# Output of a DFT surrogate for possibly hypothetical materials (not simulated directly)

CaIn$_{2}$Se$_{4}$ in Fddd, calcium-on-indium antisite defect, under the most favorable growth conditions for the defect
functional: ML-r²SCAN+rVV10 with HSE06 band edges
remark: further charges may be stable
defect formation energy at mid-gap: 0.97 eV